ML-r²SCAN shifted to the HSE06 gap gives Pb2InWO6 [P42/mnm] an index of refraction n for 589 nm light of 2.51.
ML-r²SCAN+U shifted to the HSE06 gap predicts that NiNa₂O₂ [P-3m1, trigonal] has an index of refraction n for 589 nm light of 1.86.
ML-r²SCAN shifted to the HSE06 gap gives MgB2S4 [Imma] an index of refraction n for 589 nm light of 2.39.
ML-r²SCAN+rVV10 shifted to the HSE06 gap predicts that KHgIF2 [P21/m] has an index of refraction n for 589 nm light of 1.97.
ML-r²SCAN shifted to the HSE06 gap predicts that RbClO₄ [I4₁/a, tetragonal] has an index of refraction n for 589 nm light of 1.54.
ML-r²SCAN shifted to the HSE06 gap gives Cu₄O₉Nb₂ [Cm, monoclinic] an index of refraction n for 589 nm light of 2.23.
ML-r²SCAN+rVV10 shifted to the HSE06 gap predicts that InAgBr₂Cl₂ [P1, triclinic] has an index of refraction n for 589 nm light of 1.90.
ML-r²SCAN+U shifted to the HSE06 gap predicts that Ni₃Li₂Si₃O₁₀ [C2/c, monoclinic] has an index of refraction n for 589 nm light of 1.75.
an ML model of an independent-particle absorption spectrum (r²SCAN, shifted to HSE06's gap) gives AgAl5Te8 [P-42m] an index of refraction n for 589 nm light of 3.04.
ML-r²SCAN+U shifted to the HSE06 gap predicts that V₃O₂F₅ [Immm, orthorhombic] has an index of refraction n for 589 nm light of 1.79.
ML-r²SCAN+rVV10 shifted to the HSE06 gap gives Tl2PbCeSe4 [P2/m] an index of refraction n for 589 nm light of 3.55.
ML-r²SCAN shifted to the HSE06 gap gives TiLu₂O₅ [Pnma, orthorhombic] an index of refraction n for 589 nm light of 2.05.
ML-r²SCAN shifted to the HSE06 gap predicts that Cs2Li4O3 [I4/mmm] has an index of refraction n for 589 nm light of 1.83.
ML-r²SCAN+rVV10 shifted to the HSE06 gap gives RbCs₃Te₂ [P-4m2, tetragonal] an index of refraction n for 589 nm light of 2.02.
ML-r²SCAN shifted to the HSE06 gap predicts that La2N3H3 [P-1] has an index of refraction n for 589 nm light of 2.40.
ML-r²SCAN+U shifted to the HSE06 gap predicts that MgV2Br6 [C2/m] has an index of refraction n for 589 nm light of 1.93.
ML-r²SCAN shifted to the HSE06 gap gives HfIn₂GeTe₆ [P3, trigonal] an index of refraction n for 589 nm light of 4.22.
ML-r²SCAN shifted to the HSE06 gap with spin–orbit coupling gives Rb3K2PuO6 [C2/m] an index of refraction n for 589 nm light of 1.94.
ML-r²SCAN+U shifted to the HSE06 gap predicts that YSbF6 [P-31c] has an index of refraction n for 589 nm light of 1.58.
ML-r²SCAN shifted to the HSE06 gap gives AuAlSnS4 [Imma] an index of refraction n for 589 nm light of 3.16.
ML-r²SCAN+rVV10 shifted to the HSE06 gap predicts that TiCsTe₂ [C2/c, monoclinic] has an index of refraction n for 589 nm light of 2.60.
ML-r²SCAN shifted to the HSE06 gap gives Cu₄O₉As₂ [Pnma, orthorhombic] an index of refraction n for 589 nm light of 2.00.
ML-r²SCAN shifted to the HSE06 gap predicts that Pb2CrO4(SeO3) [P21/c] has an index of refraction n for 589 nm light of 2.23.
ML-r²SCAN+rVV10 shifted to the HSE06 gap gives PaPbLi₂Br₈ [P-1, triclinic] an index of refraction n for 589 nm light of 1.87.